Sn4Ga3In8 (P-4m2) was studied in ML-r²SCAN, where its ε_2^inter(1 eV) equals 95.
SrCoAsO5H (P2_12_12_1) was studied in ML-r2SCAN+U, where its predicted direct-gap volume deformation potential a_V equals 0.30 eV.